Please note that all values here are machine-learned estimates of the indicated method's results, not actual calculations or measurements. Some random noise has been added.

The surrogate r2SCAN+rVV10 result for the relaxed separation work of a film of Sb(0001) on KMgF3(110) (cubic perovskite structure) with Cl impurities at 1.1e15 cm⁻² at the interface (remark: this method failed a lab check: a work of adhesion's change between two substrates) is 0.7 J/m2.
Q: What is the surrogate r2SCAN relaxed adhesion energy (work per area to split the interface, minimized over which surface keeps the impurity) for CuAu(101) bonded to Ni2Si(210) (Co2Si structure) with 2.4e14 N atoms per square centimetre in between (remark: not checked against measurements)? A: 1.8 J/m².
Modelling the Cr(110)-on-Ti-ended Mn5Si3-type Ti5Si3(0001) interface carrying S at a coverage of 3/4 ML (remark: not checked against measurements) with surrogate r2SCAN, one finds that the separation energy per unit area (after relaxation, impurity kept on the side that minimizes the energy) is 2.60 J/m².
Next is the V(110)/LaInO3(100) (orthorhombic perovskite structure) junction incorporating 4.3 H atoms per square nanometre (remark: not checked against measurements), where surrogate r2SCAN puts the interfacial work of separation (both surfaces relaxed, impurity retained by the one that binds it more strongly) at 2.73 J/m².
Note that the surrogate r2SCAN+rVV10 relaxed film-substrate work of separation for the Cu(111)-on-SrO-ended cubic perovskite-type SrTiO3(001) interface carrying F at an areal density of 9.2 nm^-2 (remark: this method failed a lab check: a work of adhesion's change between two substrates) is 1.3 J/m².
Going by surrogate r2SCAN+rVV10, the relaxed separation work for the Al3Sc(111)/Sn-ended 211 MAX-type Zr2SnC(0001) interface with a sheet density of 8.6e14 N atoms per cm² (remark: this method has passed no lab check, and failed one on pairs that react) should be 0.80 J/m2.
For a system consisting of Ag(001) on wurtzite-type ZnO(10-10) with a sheet density of 2.0e14 Mn atoms per cm² where the two meet (remark: not checked against measurements), the surrogate r2SCAN film-substrate work of separation (including relaxation, with the impurity remaining on the surface where it is more stable) is about 1.17 J/m².
Note on Cu(111) bonded to Ti2N(111) (anti-rutile structure) with P impurities at 1.2e15 cm⁻² in between (remark: this method has passed no lab check, and failed one on pairs that react): work of separation after relaxation with surrogate r2SCAN+rVV10 is about 1.8 J/m².
For the relaxed separation work (lower of the values for leaving the impurity on the film or on the substrate) for the Ir(111)/ilmenite-type ZnTiO3(0001) interface after the addition of S at a dose of 6.8e14 cm^-2 (remark: this method failed a lab check: a work of adhesion's change between two substrates), the surrogate r2SCAN+rVV10 value is 0.64 J/m².
System: a film of Au(111) on ZrO2(001) (baddeleyite structure) with an amount of Cl equivalent to 1.05 ML at the interface (remark: not checked against measurements); functional: surrogate r2SCAN; relaxed adhesion energy (work per area to split the interface, minimized over which surface keeps the impurity): 0.3 J/m².
Going by surrogate r2SCAN, the relaxed work of separation for a layer of Fe(110) on a substrate of BaO-ended cubic perovskite-type BaSnO3(001) with 1.4e15 atoms/cm² of Cl sandwiched between them (remark: not checked against measurements) should be about 0.1 J/m2.
